Neural-network predictions for real and hypothetical materials:

Task: estimate the ML-HSE06 + SOC result for In₀.₈₁₂₅Ga₀.₁₈₇₅As₀.₅₆₂₅P₀.₄₃₇₅/GaAs₁₋ₓSbₓ (x = 0.5625), (001) orientation, at the in-plane lattice constant of InP (remark: this method failed a lab check).
Answer: electron barrier from the first layer into the second 0.4 eV

Task: estimate the ML-HSE06 + SOC result for In0.5Ga0.5As0.9375P0.0625/GaAs0.1875P0.1875Sb0.625 on InP(001) (remark: this method failed a lab check).
Answer: electron barrier from the first layer into the second 0.6 eV

Task: estimate the ML-HSE06 + SOC result for GaAs/In0.4375Al0.5625As0.875Sb0.125 on GaSb(001) (remark: this method failed a lab check).
Answer: electron barrier from the first layer into the second 0.5 eV

Q: What does ML-HSE06 + SOC give for GaAs/Zn₀.₈₁₂₅Cd₀.₁₈₇₅S₀.₀₆₂₅Se₀.₉₃₇₅, (110) orientation, at the in-plane lattice constant of In₀.₂₅Al₀.₇₅P (remark: this method failed a lab check)?
A: The electron barrier from the first layer into the second is -0.2 eV.